Estimated by a model fitted to DFT

1. Bi₂Ir₂O₇(100) (Fd3̄m)/LuS(100) (Fm3̄m) junction: ML-r2SCAN+rVV10 work of interfacial separation 3.1 J/m2
2. Fe₃Si(111) (Fm3̄m)/Ru(0001) (P6₃/mmc) junction: ML-r2SCAN+rVV10 work of interfacial separation 4.42 J/m2